Estimated by a model fitted to DFT

* YbPd (111) [Pm-3m] on top of yttrium tetraboride (100) [P4/mbm]: ML-r²SCAN+rVV10 work of separation W_sep 3.04 J/m^2
* potassium lanthanum sulfide (0001) [R-3m] on top of cadmium sulfide (0001)A [P6_3mc]: ML-r²SCAN+rVV10 work of separation W_sep 0.49 J/m^2
* ThNi2 (0001) [P6/mmm] on top of Rb2PtS2 (011) [Immm]: ML-r²SCAN+rVV10 (remark: this method failed a lab check: work of separation) work of separation W_sep 1.2 J/m^2
* Cu15Si4 (110) [I-43d] on top of thallium bromide (110) [Pm-3m]: ML-r²SCAN+rVV10 (remark: this method failed a lab check: work of separation) work of separation W_sep 0.94 J/m^2
* Ni3Sn4 (001) [C2/m] on top of strontium hydride chloride (001) [P4/nmm]: ML-r²SCAN+rVV10 (remark: this method failed a lab check: work of separation) work of separation W_sep 0.33 J/m^2
* Li(110) on OsO2(101) (rutile structure): ML-r²SCAN+rVV10 (remark: this method has passed no lab check, and failed one on pairs that react) work of separation W_sep 2.86 J/m^2
* Nb3Pt (110) [Pm-3n] on top of Mo3Ge (110) [Pm-3n]: ML-r²SCAN+rVV10 work of separation W_sep 6.3 J/m^2
* tungsten (111) [Im-3m] on top of TiRu (110) [Pm-3m]: ML-r²SCAN+rVV10 work of separation W_sep 4.52 J/m^2